Values estimated by a neural network

Within ML-r2SCAN, amorphous La66Fe34 alloy (remark: a learned potential made the glass) is found to have a bond length averaged over all bonds of 3.30 angstrom.

Within ML-r2SCAN+rVV10, amorphous 64.8MgO·13.6La2O3·14.8SiO2·6.8ZrO2 (remark: a learned potential made the glass) is found to have a bond length averaged over all bonds of 2.14 angstrom.

Within ML-r2SCAN+rVV10, a-C67H33 (at.%, mass density 2.110 g cm⁻³) (remark: a learned potential made the glass) is found to have a bond length averaged over all bonds of 1.46 angstrom.

Within ML-r2SCAN+rVV10, a-Hf5Ge12Si4Te79 (remark: a learned potential made the glass) is found to have a bond length averaged over all bonds of 2.72 angstrom.

Within ML-r2SCAN, amorphous Mo75P25 alloy (remark: a learned potential made the glass) is found to have a bond length averaged over all bonds of 2.79 angstrom.

a-(SnO2)0.63(In2O3)0.212(ZnO)0.158 was studied in ML-r2SCAN+rVV10 (remark: a learned potential made the glass), where its bond length averaged over all bonds equals 2.09 angstrom.

amorphous 54.6Ta2O5·31.9GeO2·13.4Ga2O3 was studied in ML-r2SCAN+rVV10 (remark: a learned potential made the glass), where its bond length averaged over all bonds equals 1.91 angstrom.

Within ML-r2SCAN+rVV10, amorphous 26.6Al2O3·51.9HfO2·21.5SiO2 (remark: a learned potential made the glass) is found to have a bond length averaged over all bonds of 1.93 angstrom.

a-Mo34P66 was studied in ML-r2SCAN (remark: a learned potential made the glass), where its bond length averaged over all bonds equals 2.53 angstrom.

Within ML-r2SCAN+rVV10, amorphous Ga51Sn36Ge13 oxide (remark: a learned potential made the glass) is found to have a bond length averaged over all bonds of 1.96 angstrom.

amorphous Mo84La6Al10 was studied in ML-r2SCAN (remark: a learned potential made the glass), where its bond length averaged over all bonds equals 2.93 angstrom.

amorphous 74SrO·26SiO2 was studied in ML-r2SCAN+rVV10 (remark: a learned potential made the glass), where its bond length averaged over all bonds equals 2.39 angstrom.

Within ML-r2SCAN+rVV10, amorphous 74.6ZnO·13In2O3·12.4WO3 (remark: a learned potential made the glass) is found to have a bond length averaged over all bonds of 2.02 angstrom.

a-As26Sb11Te39Se24 was studied in ML-r2SCAN+rVV10 (remark: a learned potential made the glass), where its bond length averaged over all bonds equals 2.64 angstrom.

amorphous 62.1GeO2·22.1BaO·10.5TiO2·5.3Bi2O3 was studied in ML-r2SCAN+rVV10 (remark: a learned potential made the glass), where its bond length averaged over all bonds equals 2.18 angstrom.

a-Si0.64B0.36O1.087N0.488 was studied in ML-r2SCAN+rVV10 (remark: a learned potential made the glass), where its bond length averaged over all bonds equals 1.59 angstrom.

a-Al58Si42 was studied in ML-r2SCAN (remark: a learned potential made the glass), where its bond length averaged over all bonds equals 2.70 angstrom.

Within ML-r2SCAN+rVV10, amorphous Zr58Cu42 oxide (remark: a learned potential made the glass) is found to have a bond length averaged over all bonds of 2.13 angstrom.

Within ML-r2SCAN+rVV10, amorphous 37La2O3·34.2SiO2·28.8TiO2 (remark: a learned potential made the glass) is found to have a bond length averaged over all bonds of 2.26 angstrom.

a-Al6Te86Se8 was studied in ML-r2SCAN+rVV10 (remark: a learned potential made the glass), where its bond length averaged over all bonds equals 2.76 angstrom.

a-Hf2B5C93 (mass density 2.314 g cm⁻³) was studied in ML-r2SCAN+rVV10 (remark: a learned potential made the glass), where its bond length averaged over all bonds equals 1.49 angstrom.

amorphous 66HfO2·27SrO·7CaO was studied in ML-r2SCAN+rVV10 (remark: a learned potential made the glass), where its bond length averaged over all bonds equals 2.25 angstrom.

Within ML-r2SCAN+rVV10, a-Si77N4H19 (at.%, mass density 2.355 g cm⁻³) (remark: a learned potential made the glass) is found to have a bond length averaged over all bonds of 2.28 angstrom.

Within ML-r2SCAN+rVV10, amorphous 87.1SiO2·7.5B2O3·5.4GeO2 (remark: a learned potential made the glass) is found to have a bond length averaged over all bonds of 1.59 angstrom.

Within ML-r2SCAN, amorphous Cu83W10B7 alloy (remark: a learned potential made the glass) is found to have a bond length averaged over all bonds of 2.54 angstrom.

amorphous Zr21Te55S24 was studied in ML-r2SCAN+rVV10 (remark: a learned potential made the glass), where its bond length averaged over all bonds equals 2.64 angstrom.

amorphous Si40N18H42 at 2.407 g/cm³ was studied in ML-r2SCAN+rVV10 (remark: a learned potential made the glass), where its bond length averaged over all bonds equals 1.94 angstrom.

a-Ge3As21Se73S3 was studied in ML-r2SCAN+rVV10 (remark: a learned potential made the glass), where its bond length averaged over all bonds equals 2.39 angstrom.

Within ML-r2SCAN+rVV10, a-Ga24Ge41Te35 (remark: a learned potential made the glass) is found to have a bond length averaged over all bonds of 2.59 angstrom.

amorphous B34H51Si15 at 2.379 g/cm³ was studied in ML-r2SCAN+rVV10 (remark: a learned potential made the glass), where its bond length averaged over all bonds equals 1.86 angstrom.

amorphous 57.7Al2O3·37.4CaO·4.9B2O3 was studied in ML-r2SCAN+rVV10 (remark: a learned potential made the glass), where its bond length averaged over all bonds equals 1.96 angstrom.

Within ML-r2SCAN+rVV10, amorphous Ta61Hf23Si16 oxide (remark: a learned potential made the glass) is found to have a bond length averaged over all bonds of 1.95 angstrom.